Properties predicted by machine learning for materials that may not exist (not first-principles results):

ML-DFT (r2SCAN) run on Hf-Ru-Ir compound Hf2RuIr (Cmcm, no. 63) finished: total solar absorptance of an opaque surface = 45.3 %
ML-DFT (r2SCAN) run on Ba-Ag-Ga compound BaAg3Ga2 (P6/mmm, no. 191) finished: total solar absorptance of an opaque surface = 32.1 %